# Neural-network predictions for possibly hypothetical materials

Ca5Al6V4O24 (space group I4122) | ML-DFT-r2SCAN | valence-band separation E_v1 − E_v2 within the VBM spin channel: 0.002 eV
Bi2O13V4 (space group P1) | ML-r2SCAN+U | valence-band separation E_v1 − E_v2 within the VBM spin channel: 0.114 eV
Ba3Nb2NiO9 (space group P63/mmc) | ML-DFT-r2SCAN | valence-band separation E_v1 − E_v2 within the VBM spin channel: 0.003 eV
Mg2CuTa2O8 (space group C2/c) | ML-r2SCAN+U | valence-band separation E_v1 − E_v2 within the VBM spin channel: 0.017 eV
Cl12MnV5 (space group P1) | ML-r2SCAN+U | valence-band separation E_v1 − E_v2 within the VBM spin channel: 0.013 eV
RbNiCl3 (space group I4/mcm) | ML-DFT-r2SCAN | valence-band separation E_v1 − E_v2 within the VBM spin channel: 0.003 eV
C16CuK20Mo6N6O22 (space group P-1) | ML-r2SCAN+rVV10 | valence-band separation E_v1 − E_v2 within the VBM spin channel: 0.300 eV
AsCsCuF6 (space group P1) | ML-r2SCAN+U | valence-band separation E_v1 − E_v2 within the VBM spin channel: 0.566 eV
B12H8MnN2Se3Sn (space group P-1) | ML-r2SCAN+rVV10 | valence-band separation E_v1 − E_v2 within the VBM spin channel: 0.095 eV
IrO8Sr4Zr (space group Cmmm) | ML-DFT-r2SCAN | valence-band separation E_v1 − E_v2 within the VBM spin channel: 0.104 eV
AcMn2NbO8 (space group I-4) | ML-r2SCAN+U | valence-band separation E_v1 − E_v2 within the VBM spin channel: 0.074 eV
H10N2O6Re12Sm (space group C2/c) | ML-r2SCAN+rVV10 | valence-band separation E_v1 − E_v2 within the VBM spin channel: 0.009 eV
Bi2Mo3O12 (space group Pbcn) | ML-DFT-r2SCAN | valence-band separation E_v1 − E_v2 within the VBM spin channel: 0.004 eV
F11KNiZr2 (space group C2/m) | ML-r2SCAN+U | valence-band separation E_v1 − E_v2 within the VBM spin channel: 0.012 eV
As2CoO8Sr (space group R-3) | ML-r2SCAN+U | valence-band separation E_v1 − E_v2 within the VBM spin channel: 0.010 eV
CaMnO3Sr (space group Cmcm) | ML-DFT-r2SCAN | valence-band separation E_v1 − E_v2 within the VBM spin channel: 0.008 eV
Cl27CsRe2S4Sr (space group Cm) | ML-r2SCAN+rVV10 | valence-band separation E_v1 − E_v2 within the VBM spin channel: 0.029 eV
Mn5Na3O14Te (space group P21) | ML-r2SCAN+U | valence-band separation E_v1 − E_v2 within the VBM spin channel: 0.011 eV
F9Ni2Ra2Rb (space group R3m) | ML-r2SCAN+U | valence-band separation E_v1 − E_v2 within the VBM spin channel: 0.001 eV
GaINa2NdO10Ru (space group P21/c) | ML-DFT-r2SCAN | valence-band separation E_v1 − E_v2 within the VBM spin channel: 0.004 eV
BiGdO8RuY (space group Cmmm) | ML-DFT-r2SCAN | valence-band separation E_v1 − E_v2 within the VBM spin channel: 0.091 eV
CeRh2Se6Tl2 (space group C2/m) | ML-DFT-r2SCAN | valence-band separation E_v1 − E_v2 within the VBM spin channel: 0.124 eV
Gd2Cu2O5 (space group Pna21) | ML-DFT-r2SCAN | valence-band separation E_v1 − E_v2 within the VBM spin channel: 0.000 eV
C4H12CuN10S2 (space group P21/c) | ML-r2SCAN+rVV10 | valence-band separation E_v1 − E_v2 within the VBM spin channel: 0.002 eV
O3RuZr (space group Pnma) | ML-r2SCAN+U | valence-band separation E_v1 − E_v2 within the VBM spin channel: 0.004 eV
I2O7V (space group P21) | ML-r2SCAN+U | valence-band separation E_v1 − E_v2 within the VBM spin channel: 0.009 eV
IrLa6S6Te6 (space group P312) | ML-DFT-r2SCAN | valence-band separation E_v1 − E_v2 within the VBM spin channel: 0.024 eV
La2Co2O7 (space group I-4) | ML-r2SCAN+U | valence-band separation E_v1 − E_v2 within the VBM spin channel: 0.020 eV
Nd20Cu9O40 (space group P-1) | ML-DFT-r2SCAN | valence-band separation E_v1 − E_v2 within the VBM spin channel: 0.021 eV
C10H6CuN4MnS4 (space group P42/mmc) | ML-r2SCAN+rVV10 | valence-band separation E_v1 − E_v2 within the VBM spin channel: 0.005 eV
SrV3O7 (space group Pnma) | ML-r2SCAN+U | valence-band separation E_v1 − E_v2 within the VBM spin channel: 0.000 eV
I12IrLa6Po2Y2 (space group P21/c) | ML-r2SCAN+rVV10 | valence-band separation E_v1 − E_v2 within the VBM spin channel: 0.021 eV